Estimates, from a fitted model

# ML-estimated static dielectric constant ε_s; ML-estimated bandgap [eV]; ML-estimated thermal conductivity κ [W/(m K)]; ML-estimated melting point [K]
K<sub>2</sub>WSe<sub>4</sub> | 8.4, 1.94, 1.01, 860
TiNbBi<sub>6</sub>AuO<sub>15</sub> | 61, 2.72, 0.88, 1228
NdSbO<sub>4</sub> | 14.5, 3.99, 4.78, 1990
La<sub>3</sub>Te<sub>2</sub>NO | 19.5, 1.79, 1.73, 1816
Sr4ErB3O10 | 10.5, 5.97, 1.56, 1804
Nb<sub>3</sub>N<sub>5</sub> | 42.1, 1.40, 12.0, 2077
SrSn(SiO<sub>3</sub>)<sub>3</sub> (No. 188) | 7.3, 5.99, 2.90, 1861
Cd<sub>5</sub>P<sub>3</sub>IO<sub>12</sub> (No. 176) | 10.8, 4.05, 1.68, 1464
CaXeCl4 | 5.2, 3.62, 0.99, 566
NaIn<sub>5</sub>Se<sub>8</sub> | 12.5, 1.85, 1.43, 1121
OBr2 | 5.7, 2.07, 1.73, 321
Ag<sub>2</sub>Co(SO<sub>4</sub>)<sub>2</sub> | 9.0, 3.75, 1.08, 909
Fm-3m NiO2Pb | 22.4, 1.94, 3.82, 1479
NdH3CNO7 | 7.1, 4.65, 1.20, 715
La<sub>2</sub>Li<sub>0.31</sub>Cu<sub>0.69</sub>O<sub>4</sub> | 22.8, 2.03, 2.61, 1913
Co2S2O | 11.8, 0.83, 5.5, 1219
K<sub>3</sub>AlO<sub>3</sub> | 8.4, 4.48, 1.71, 1244
Ce<sub>2</sub>MgS<sub>4</sub> | 15.2, 2.35, 1.54, 1900
YbSmH<sub>6</sub>S<sub>3</sub>O<sub>15</sub> | 7.3, 4.13, 2.36, 951
LuHfNbO<sub>6</sub> | 22.1, 4.09, 2.36, 2237
CdTiV<sub>2</sub>O<sub>8</sub> | 16.1, 2.45, 2.34, 1381
Ti0.25Zr0.25Ge0.25Sn0.25O1.8Te0.2 | 26.0, 1.73, 2.76, 1457
Ca<sub>6</sub>MgGe<sub>2</sub>MoS<sub>14</sub> | 11.9, 2.39, 1.21, 1309
Tb<sub>2</sub>SO<sub>6</sub> | 11.8, 6.52, 3.43, 1827
Ca<sub>6</sub>Ga<sub>4</sub>Tl<sub>14</sub>O<sub>33</sub> | 18.1, 2.30, 2.56, 1476
Ge<sub>5</sub>Se<sub>2</sub>Te<sub>4</sub>Zn | 49.2, 0.75, 0.72, 855
Ba<sub>2</sub>TbNbCe<sub>0.009</sub>Sm<sub>0.009</sub>O<sub>6.04</sub> | 41.3, 3.74, 2.44, 2642
LiN | 10.2, 1.99, 26.5, 856
PrEuO<sub>3</sub> | 22.0, 3.39, 3.49, 2431
YbNdW<sub>2</sub>O<sub>7</sub> | 20.6, 0.96, 3.45, 2052
Sr(OH)<sub>2</sub> (No. 164) | 8.1, 6.17, 8.5, 1007
CaNaP | 13.3, 1.90, 3.47, 1478